Approximate values from a learned model for known or invented materials.

Mn-doped hcp-Co at 500 K | ML-DFT (r2SCAN) | grain boundary segregation free energy -0.2 eV
Ta alloyed with Tl (T = 650 K) | ML-DFT (r2SCAN) | grain boundary segregation free energy -0.5 eV